Rough figures, taken from calculations and perturbed at random

Calculations on V(C)–B(C) in β-SiC with approximate HSE06 yield a (0/-1) acceptor level above the valence band of 2.52 eV.
With approximate HSE06, we obtain for Zn(Cu)–Zn(Cu) in Cu2O (Pn-3m, no. 224) (remark: the host may rearrange around Zn_Cu–Zn_Cu(-1)) a (0/-1) acceptor level above the valence band of 1.78 eV.
With approximate r2SCAN, we obtain for diffusion of Co-site Sn via Co vacancies in hcp Co (P63/mmc, no. 194) a migration barrier for 3D diffusion of 0.77 eV.
With approximate HSE06, we obtain for Ti(Hf)–Al(Si) in hafnon (HfSiO4) a (-1/-2) double acceptor level above the valence band of 4.33 eV.
Calculations on V(Al)–Be(Al) in cubic AlAs with approximate HSE06 (remark: Be_Al–v_Al can rearrange into a lower defect; v_Al can rearrange into a lower defect) yield a binding energy of the complex (positive if bound) for Be(Al) (q = -1) + V(Al) (q = -2) ⇌ (Be(Al)–V(Al)) (q = -3) of -0.65 eV.
Calculations on Sr(Hf)–C(O) in monoclinic HfO2 with approximate HSE06 yield a binding energy of the complex (positive if bound) for C(O) (q = +1) + Sr(Hf) (q = -2) ⇌ (C(O)–Sr(Hf)) (q = -1) of 1.14 eV.
Calculations on V(W)–Ta(W) in 2H-WS2 (P63/mmc, no. 194) with approximate HSE06 yield a (-1/-2) double acceptor level above the valence band of 0.54 eV.
With approximate HSE06, we obtain for V(Ga)–N(O) in ZnGaInO4 (P2/m, no. 10) (an ordered alloy) (remark: the host may rearrange around N_O–v_Ga(0); the host may rearrange around v_Ga(0); v_Ga can rearrange into a lower defect) a binding energy of the complex (positive if bound) for neutral pair from neutral constituents of 3.54 eV.
With approximate r2SCAN, we obtain for diffusion of O-site N via O vacancies in hexagonal La2O3 (P-3m1, no. 164) (1+ charge state) an E_m in the (0 0 1) plane of 0.81 eV.
Calculations on Pt(Si)–Bi(Si) in c-Si with approximate HSE06 yield a (+1/0) donor level above the valence band of 1.12 eV.
Calculations on V(Sc)–V(O) in cubic Sc2O3 with approximate HSE06 (remark: the host may rearrange around v_O–v_Sc(+2)) yield a binding energy of the complex (positive if bound) for V(O) (q = +2) + V(Sc) (q = 0) ⇌ (V(O)–V(Sc)) (q = +2) of 1.54 eV.
Calculations on Fe on Ga's site next to Hf on Ga's site in beta-Ga2O3 (C2/m) with approximate HSE06 yield a binding energy of the complex (positive if bound) for Fermi level in the middle of the gap of 0.15 eV.
Calculations on V(Zn)–Sn(Zn) in wurtzite ZnO (P63mc, no. 186) with approximate HSE06 yield a binding energy of the complex (positive if bound) for Sn(Zn) (q = +2) + V(Zn) (q = -2) ⇌ (Sn(Zn)–V(Zn)) (q = 0) of 2.37 eV.
Calculations on In migration by the vacancy mechanism in Y2O3 (Ia-3) (bixbyite, on Y's site, paired with a vacancy of Y, charge -3) with approximate HSE06 yield a migration barrier for 3D diffusion of 2.38 eV.
With approximate HSE06, we obtain for Ga(In)–Ga(In) in bixbyite In2O3 (Ia-3, no. 206) a binding energy of the complex (positive if bound) for Ga(In) (q = 0) + Ga(In) (q = 0) ⇌ (Ga(In)–Ga(In)) (q = 0) of 0.01 eV.
Calculations on Hf(Al)–C(O) in sapphire (Al2O3) with approximate HSE06 yield a binding energy of the complex (positive if bound) for Fermi level in the middle of the gap of 1.58 eV.
With approximate HSE06, we obtain for C migration by the vacancy mechanism in MgO (Fm-3m) (rock-salt, on O's site, paired with a vacancy of O, charge 0, unpaired electrons: 2) (remark: If the spin changes on the way, to 0 unpaired electrons, the barrier in r2SCAN could be as low as 3.45 eV; If the spin changes on the way, to 0 unpaired electrons, the barrier in HSE06 could be as low as 3.22 eV) a migration barrier for 3D diffusion of 3.97 eV.
Calculations on La on Zr's site next to Si on Hf's site in HfZrO4 (Pc) (an ordered alloy) with approximate HSE06 (remark: the host may rearrange around La_Zr–Si_Hf(+2); the host may rearrange around La_Zr(+2)) yield a binding energy of the complex (positive if bound) for Fermi level at the host's own trapped hole's level of 0.57 eV.
Calculations on migration of the P interstitial in zircon-type ZrSiO4 (I41/amd, no. 141) (5+ charge state) with approximate HSE06 (remark: r2SCAN's barrier changed by -0.30 eV from the smaller supercell to the larger, so it may not be converged in the cell's size; In r2SCAN a form with the displaced host atom further from the guest, or the host further rearranged, lies up to 0.6 eV below the lowest compact form) yield a migration energy along [0 0 1] of 1.48 eV.
Calculations on Ca on Al's site next to O on N's site in wurtzite AlN (P63mc) with approximate HSE06 yield a binding energy of the complex (positive if bound) for neutral pair from neutral constituents of 5.58 eV.
With approximate HSE06, we obtain for Sb(Si)–Sb(Si) in zinc-blende Si0.5Ge0.5 (an ordered alloy) a binding energy of the complex (positive if bound) for Sb(Si) (q = +1) + Sb(Si) (q = +1) ⇌ (Sb(Si)–Sb(Si)) (q = +2) of -0.48 eV.
Calculations on Mg(Si)–Al(Si) in beta-Si3N4 with approximate HSE06 yield a binding energy of the complex (positive if bound) for Al(Si) (q = -1) + Mg(Si) (q = -1) ⇌ (Al(Si)–Mg(Si)) (q = -2) of -0.16 eV.
Calculations on migration of the Ta interstitial in monoclinic ZrO2 (P21/c, no. 14) (2+ charge state, unpaired electrons: 1) with approximate r2SCAN yield a migration energy along [1 0 1] of 2.36 eV.
With approximate HSE06, we obtain for F(i)–Ga(Ge) in alpha-Ge a (0/-2) transition level above the valence band of 0.3 eV.